Neural-network predictions for possibly hypothetical materials

compound	space group	method	predicted band gap [eV]
orthorhombic Th3Rh	Cmcm, No. 63	ML-DFT (r2SCAN)	0.00